## LaCu2 deposited on AlGaN2 (000-1)
ML-r²SCAN results
specific interface energy γi: 0.4 J m-2

## HfNi2Ga deposited on 6H-SiC (000-1)
ML-r²SCAN results
specific interface energy γi: 1.4 J m-2

## IrSi deposited on AlGaSb2 (110)
ML-r²SCAN results
specific interface energy γi: 0.9 J m-2

## BaGe deposited on AlSb (110)
ML-r²SCAN results
specific interface energy γi: -0.3 J m-2

## ZrAl3 deposited on 3C-SiC (110)
ML-r²SCAN results
specific interface energy γi: 2.4 J m-2

## MgEr deposited on SiGe (110)
ML-r²SCAN results
specific interface energy γi: -1.2 J m-2

## HfSi2 deposited on InP (110)
ML-r²SCAN results
specific interface energy γi: 0.4 J m-2

## Ti5Si3 on GaN(0001)
ML-r²SCAN results
specific interface energy γi: 0.4 J m-2

## Na deposited on AlGaN2 (10-10)
ML-r²SCAN results
specific interface energy γi: 1.3 J m-2

## RhSb deposited on ZnO (0001)
ML-r²SCAN results
specific interface energy γi: 1.4 J m-2

## ScPd deposited on O-terminated diamond (110)
ML-r²SCAN results
specific interface energy γi: -3.9 J m-2

## Ta5B6 deposited on GaN (000-1)
ML-r²SCAN results
specific interface energy γi: 1.7 J m-2

## GdSi deposited on ZnO (0001)
ML-r²SCAN results
specific interface energy γi: -4.2 J m-2

## CoGa deposited on AlSb (110)
ML-r²SCAN results
specific interface energy γi: 0.7 J m-2

## Hf2Pd deposited on ZnTe (110)
ML-r²SCAN results
specific interface energy γi: 0.5 J m-2

## LaPd5 deposited on Cd2SeTe (001)
ML-r²SCAN results
specific interface energy γi: -0.3 J m-2